Surrogate-model predictions

{"formula": "polar orthorhombic HfO2", "case": "nearest-neighbor pair of a Li atom at an interstitial site and C at an O site", "xc": "ML-HSE06", "remark": "shallow levels aren't counted", "-1/-3 level relative to the VBM [eV]": 5.84}
{"formula": "wurtzite ZnO", "sg": "P63mc", "case": "La_Zn-K_i pair", "xc": "ML-predicted HSE06", "binding energy of the +2 complex [eV]": -0.41}